Estimates, from a fitted model

Columns: ML-estimated bandgap [electron volts]; ML-estimated bulk modulus B [GPa]
cesium molybdenum bromide Cs2MoBr6, 1.5 12.2
potassium palladium sulfide K2PdS8, 1.9 17.5
Ge0.6Pt0.4O2 [P42/mnm], 2.5 254
sodium iron manganese sulfide Na2Fe0.99Mn0.01S2 [Immm], 1.6 34.1
gallium aluminum selenide Ga6Al32Se21 [P31m], 1.6 49.9
potassium barium indium selenide KBa4In5Se12, 2.2 28.3
Li2SrSiS4, 4.3 47.1
rubidium gadolinium hafnium sulfide RbGdHfS4, 2.4 43.4